TaNi2 (space group Fd-3m), neutral Ta vacancy, Ta-rich
functional: ML-r²SCAN
formation energy: 2.31 eV

MgGaF₅ (space group #12)
functional: ML-r2SCAN+U
E_form: -3.31 eV/atom

Zr₂CrRh₃P₄ (space group #115)
functional: ML-r²SCAN
Drude plasma energy ħΩ_p: 2.51 eV

MnAlF5 (space group Cmcm), (010) surface, from the bulk band edges
functional: ML-r2SCAN+U
ionization energy: 7.62 eV

Fr2KScBr6 (space group P21/c)
functional: ML-r2SCAN+rVV10
E_form: -2.04 eV/atom

Pb₂HgO₂ICl (space group #8)
functional: ML-r2SCAN+rVV10
E_form: -1.06 eV/atom

amorphous SiO2/HfO2 with an oxide layer of 75% Ce and 25% Nb
functional: ML-r²SCAN
remark: a learned potential made the glass; this method failed a lab check; the HfO2 is largely crystalline
Vth shift: -0.467 V

Zn₂InAg₂BSe₂O₄ (space group #82)
functional: ML-TASK
predicted band gap: 1.35 eV

fcc Ac(111)/c-BN(110) interface
functional: ML-r2SCAN+rVV10
remark: this method failed a lab check
work of interfacial separation: 1.67 J m⁻²

amorphous Sn45Zr32In23 oxide
functional: ML-r2SCAN+rVV10
remark: a learned potential made the glass
tensile modulus: 125 GPa

Fr2Be7Zn2Se10 (space group P21/m)
functional: ML-HSE06
predicted band gap: 3.35 eV

Sr2MoO5 (space group C2/m), (10-1) surface, from the bulk band edges
functional: ML-HSE06
ionization energy: 6.60 eV

ScCo4Bi (space group F-43m)
functional: ML-r²SCAN
E_form: -0.03 eV/atom

C₁₀Rb₁₄O₃Se (space group #2)
functional: ML-r2SCAN+rVV10
hole effective mass: 6.8 m0

Pd₅Au (space group #65)
functional: ML-HSE06
predicted band gap: 0.00 eV

CdV₂O₆ (space group #12), substitutional Si on the vanadium site
functional: ML-r2SCAN with HSE06 band edges
remark: further charges may be stable
trap level Et − Ev (0/−): 1.48 eV

In (space group #139), dilute Ga dopant
functional: ML-r²SCAN
enthalpy of dissolution of the solute from its elemental form: 0.41 eV

a-ZnO-SiO₂-SnO₂ (molar ratio 42:29:29)
functional: ML-r2SCAN+rVV10
remark: a learned potential made the glass
material density: 4.89 g/cm^3

Sr₂NdTaO₆ (space group #146), O monovacancy
functional: ML-DD-RSH-CAM
remark: further charges may be stable; 4f levels left out
trap level Et − Ev (+/0): 5.34 eV

LiNO₃·3H₂O (space group #63)
functional: ML-r2SCAN+rVV10
predicted band gap: 4.04 eV

GeH₂At₂ (space group #12), (10-1) face, from the bulk band edges
functional: ML-r2SCAN+rVV10
ionization energy: 5.47 eV

C₈H₁₂N₂NiO₄S₂ (space group #4)
functional: ML-r2SCAN+rVV10
G: 9.1 GPa

ZnPd₃O₄ (space group #218), (100) face
functional: ML-r²SCAN
γ_surf: 1.43 J m⁻²

largely disordered CaZr gate electrode on a-HfSiO₄, with 2 O/nm² at the interface
functional: ML-r²SCAN
remark: a learned potential made the glass; this method failed a lab check
effective metal work function: 3.69 eV